Ca18MgO27Sr8 [R-3m] by ML-DD-RSH-CAM => estimated energy band gap 6.89 eV
BaMg2P2 [I4/mmm] by ML-DFT-HSE06 => estimated energy band gap 1.38 eV
BaNi2As2 [P4/nmm] by ML-DFT-HSE06 => estimated energy band gap 0.00 eV
Ga2Ge [R-3] by ML-HSE06+D3 => estimated energy band gap 0.00 eV